Estimates, from a fitted model

Columns: ML-estimated cell parameter c [Å]; ML-estimated polycrystalline bulk modulus [GPa]; ML-estimated melting point [K]; ML-estimated formation enthalpy per atom [eV/atom]
Ca₂F₂Ni₂OS₂ (No. 139), 16.22 77 1500 -2.22
YGe₂Pt₅ (No. 139), 7.98 184 1600 -0.77
Na₄Mn₂P₃O₁₂ (No. 167), 11.45 73 1200 -2.53
P63/mcm Ca5As3F, 9.41 55 1800 -1.77
Er₃NiGaS₇ (No. 173), 6.03 75 1600 -1.70
P-6m2 Sm15Cu52Ga44, 6.08 100 1200 -0.37
I4/mcm Ti4MnSb2, 5.11 104 1700 -0.57
TaZrFeO₆ (No. 136), 8.40 190 2000 -2.93
Sm₃MnAlS₇ (No. 173), 5.83 66 1600 -1.94
RbSmOS (No. 166), 22.08 61 1800 -2.60
RbSbIF₃ (No. 121), 11.53 15.9 590 -2.15
Fe₂.₈₈Dy₀.₁₂SbO₆ (No. 146), 14.52 169 1700 -1.71
In₁.₉₂Al₀.₀₈Se₃ (No. 169), 16.52 30.9 1100 -0.66
ZnTaS₃ (No. 148), 15.24 41.7 1300 -0.99
Co₀.₇Li₀.₇Ni₀.₃O₂ (No. 166), 12.57 121 1300 -1.53
Li₂SiSeO₆ (No. 146), 11.85 92 1100 -2.01
I4/mmm CsNi2S2, 14.36 35.0 1300 -0.75
Ca₅MnSb₃ (No. 193), 9.13 43.5 1600 -0.96
Cr₀.₄Ir₀.₆O₂ (No. 136), 4.210 276 1700 -1.31
NaNdO₂ (No. 166), 15.28 84 2100 -2.97
Mo₃Tm₉S₂₂ (No. 147), 6.65 69 1600 -1.67
WZnPS (No. 129), 10.60 131 1600 -0.58
Sr₂CTe (No. 194), 12.53 36.1 1600 -0.97
HgBi₂Se₄ (No. 166), 29.34 44.5 930 -0.31
Zr₀.₃₃Mo₀.₆₇Si₂ (No. 194), 9.25 182 2100 -0.52
Gd₅La₇Ce₃Cl₄ (No. 140), 13.11 40.1 1300 -0.88
P63/mmc Rb3Cr2F9, 8.73 33.4 1200 -3.09
K₅CrP₂O₈F₂ (No. 143), 7.40 49.1 1300 -2.61
LaCl₃O₁₂ (No. 176), 6.42 36.0 530 -0.72
BaMn₁₂ (No. 139), 5.07 86 1400 0.00
FeH₃O₃ (No. 155), 7.28 61 710 -1.25
Ni₄MnSiB₂ (No. 140), 7.48 206 1400 -0.38